Estimates for ideal, clean interfaces

1. α-MoGe2(001)/cubic Co2MnSi(110) stack: ML-estimated r2SCAN+rVV10 work of separation 3.38 J/m²
2. orthorhombic NbB(010)/cubic RuAl(100) stack: ML-estimated r2SCAN+rVV10 work of separation 5.55 J/m²
3. WC-type MoP(0001)/trigonal MgBr2(0001) stack: ML-estimated r2SCAN+rVV10 (remark: this method failed a lab check: work of separation) work of separation 0.51 J/m²
4. orthorhombic LaRh(111)/orthorhombic YGe(001) stack: ML-estimated r2SCAN+rVV10 work of separation 1.98 J/m²
5. Mg(0001) on IrO2(101) (rutile structure): ML-estimated r2SCAN+rVV10 (remark: this method has passed no lab check, and failed one on pairs that react) work of separation 4.02 J/m²
6. P42/mnm V8N(110) on Fm-3m Ni(110): ML-estimated r2SCAN+rVV10 work of separation 4.98 J/m²
7. cubic HfRu(100)/tetragonal WB(001) stack: ML-estimated r2SCAN+rVV10 work of separation 5.6 J/m²
8. P213 CoSi(111) on Fm-3m PtSn2(111): ML-estimated r2SCAN+rVV10 work of separation 2.15 J/m²